# Predictions of a model fitted to DFT

Calculations on the In<sub>0.0625</sub>Al<sub>0.125</sub>Ga<sub>0.8125</sub>As<sub>0.875</sub>Sb<sub>0.125</sub>/ZnCdS (Zn content 50%) heterojunction on a (110) GaAs substrate with ML-HSE06+SOC (remark: this method failed a lab check) yield a conduction band lineup (Zn<sub>0.5</sub>Cd<sub>0.5</sub>S measured from In<sub>0.0625</sub>Al<sub>0.125</sub>Ga<sub>0.8125</sub>As<sub>0.875</sub>Sb<sub>0.125</sub>) of -0.35 eV.